## junction between PbZrxTi1−xO3 (x = 0.25) and SrSnO3, (001) orientation, at the in-plane lattice constant of SrTiO3
an ML model of a dielectric-dependent hybrid + SOC results
remark: this method failed a lab check
conduction-band offset (SrSnO3 minus PbZr0.25Ti0.75O3): 0.5 eV

## junction between β-(AlxGa1−x)2O3 (x = 0.625) and β-AlxIn1−xGaO3 (x = 0.75), (−201) orientation, at the in-plane lattice constant of β-Al1.25In0.25Ga0.5O3
an ML model of a dielectric-dependent hybrid + SOC results
remark: this method failed a lab check
conduction-band offset (β-Al0.75In0.25GaO3 minus β-Al1.25Ga0.75O3): -0.5 eV

## junction between KNbO3 and Ba0.5Sr0.5Zr0.25Sn0.75O3, (001) orientation, at the in-plane lattice constant of Sr0.5Pb0.5Hf0.5Sn0.5O3
an ML model of a dielectric-dependent hybrid + SOC results
remark: this method failed a lab check
conduction-band offset (Ba0.5Sr0.5Zr0.25Sn0.75O3 minus KNbO3): 1.6 eV

## junction between NaTaxSb1−xO3 (x = 0.25) and LaGaO3, (001) orientation, at the in-plane lattice constant of KTaO3
an ML model of a dielectric-dependent hybrid + SOC results
remark: this method failed a lab check
conduction-band offset (LaGaO3 minus NaTa0.25Sb0.75O3): 2.4 eV

## junction between NaNbO3 and KxAg1−xNbO3 (x = 0.5), (001) orientation, at the in-plane lattice constant of SrTiO3
an ML model of a dielectric-dependent hybrid + SOC results
remark: this method failed a lab check
conduction-band offset (K0.5Ag0.5NbO3 minus NaNbO3): -0.3 eV

## junction between PbGeO3 and KTaO3, (001) orientation, at the in-plane lattice constant of NaTa0.5Sb0.5O3
an ML model of a dielectric-dependent hybrid + SOC results
remark: this method failed a lab check
conduction-band offset (KTaO3 minus PbGeO3): 1.8 eV

## junction between La0.5Y0.5Al0.75Sc0.25O3 and CaGeO3, (001) orientation, at the in-plane lattice constant of YInO3
an ML model of a dielectric-dependent hybrid + SOC results
remark: this method failed a lab check
conduction-band offset (CaGeO3 minus La0.5Y0.5Al0.75Sc0.25O3): -3.1 eV

## BaZr0.75Ti0.25O3/PbSn0.25Ti0.75O3 on BiSc0.75In0.25O3(001)
an ML model of a dielectric-dependent hybrid + SOC results
remark: this method failed a lab check
conduction-band offset (PbSn0.25Ti0.75O3 minus BaZr0.75Ti0.25O3): -0.7 eV

## junction between PbHfxTi1−xO3 (x = 0.25) and CaSnO3, (001) orientation, at the in-plane lattice constant of BaSnO3
an ML model of a dielectric-dependent hybrid + SOC results
remark: this method failed a lab check
conduction-band offset (CaSnO3 minus PbHf0.25Ti0.75O3): 0.2 eV

## β-AlIn0.5Ga0.5O3/β-AlIn0.25Ga0.75O3 on β-Ga2O3(010)
an ML model of a dielectric-dependent hybrid + SOC results
remark: this method failed a lab check
conduction-band offset (β-AlIn0.25Ga0.75O3 minus β-AlIn0.5Ga0.5O3): 0.6 eV

## β-AlIn0.25Ga0.75O3/β-In0.25Ga1.75O3 on β-AlIn0.25Ga0.75O3(001)
an ML model of a dielectric-dependent hybrid + SOC results
remark: this method failed a lab check
conduction-band offset (β-In0.25Ga1.75O3 minus β-AlIn0.25Ga0.75O3): -0.7 eV

## junction between KTaO3 and CaSnxGe1−xO3 (x = 0.75), (001) orientation, at the in-plane lattice constant of LaAlO3
an ML model of a dielectric-dependent hybrid + SOC results
remark: this method failed a lab check
conduction-band offset (CaSn0.75Ge0.25O3 minus KTaO3): 1.0 eV

## junction between β-Al0.75In0.5Ga0.75O3 and β-Ga2O3, (001) orientation, at the in-plane lattice constant of β-Al0.75Ga1.25O3
an ML model of a dielectric-dependent hybrid + SOC results
remark: this method failed a lab check
conduction-band offset (β-Ga2O3 minus β-Al0.75In0.5Ga0.75O3): 0.0 eV

## Sr0.5Ca0.5TiO3/YInO3 on SrTiO3(001)
an ML model of a dielectric-dependent hybrid + SOC results
remark: this method failed a lab check
conduction-band offset (YInO3 minus Sr0.5Ca0.5TiO3): 1.3 eV

## junction between β-Ga2O3 and β-(AlxGa1−x)2O3 (x = 0.625), (001) orientation, at the in-plane lattice constant of β-Ga2O3
an ML model of a dielectric-dependent hybrid + SOC results
remark: this method failed a lab check
conduction-band offset (β-Al1.25Ga0.75O3 minus β-Ga2O3): 1.1 eV

## junction between LaxBi1−xInO3 (x = 0.5) and SrZrO3, (001) orientation, at the in-plane lattice constant of KSbO3
an ML model of a dielectric-dependent hybrid + SOC results
remark: this method failed a lab check
conduction-band offset (SrZrO3 minus La0.5Bi0.5InO3): 0.6 eV